Ga₂NaTe₄Tl in P4/mcc was studied in ML-r²SCAN+rVV10 (remark: without LO-TO splitting), where its highest-frequency Γ mode without LO–TO splitting equals 243 cm-1. Within ML-DFT-r2SCAN, Ga₅Ge₉Hf₂₅Sb₆ in P6₃/mmc (remark: without LO-TO splitting) is found to have a highest-frequency Γ mode without LO–TO splitting of 273 cm-1. CSe₆Sr₂V in I-42m was studied in ML-r²SCAN+U (remark: without LO-TO splitting), where its highest-frequency Γ mode without LO–TO splitting equals 769 cm-1. F₃FrTl in Fm-3m was studied in ML-DFT-r2SCAN (remark: without LO-TO splitting), where its highest-frequency Γ mode without LO–TO splitting equals 392 cm-1. Within ML-r²SCAN+rVV10, Sr2MnAs2 in Cmc21 (remark: without LO-TO splitting) is found to have a highest-frequency Γ mode without LO–TO splitting of 225 cm-1. Within ML-DFT-r2SCAN, Bi15TlO24 in C2 (remark: without LO-TO splitting) is found to have a highest-frequency Γ mode without LO–TO splitting of 644 cm-1. Ga₃O₇V in R3m was studied in ML-r²SCAN+U (remark: without LO-TO splitting), where its highest-frequency Γ mode without LO–TO splitting equals 989 cm-1. Within ML-DFT-r2SCAN, CaHf4WN8 in P-31c (remark: without LO-TO splitting) is found to have a highest-frequency Γ mode without LO–TO splitting of 781 cm-1. C₄H₆AgO₅ in Pmn2₁ was studied in ML-r²SCAN+rVV10 (remark: without LO-TO splitting), where its highest-frequency Γ mode without LO–TO splitting equals 3454 cm-1. Within ML-DFT-HSE06, ZrTi3O8 in Ia-3 (remark: without LO-TO splitting) is found to have a highest-frequency Γ mode without LO–TO splitting of 819 cm-1. Within ML-DFT-r2SCAN, Ca₃Sb₄Y₂ in Pc (remark: without LO-TO splitting) is found to have a highest-frequency Γ mode without LO–TO splitting of 214 cm-1. Cr₄CuGeSe₈ in P-1 was studied in ML-r²SCAN+U (remark: without LO-TO splitting), where its highest-frequency Γ mode without LO–TO splitting equals 275 cm-1.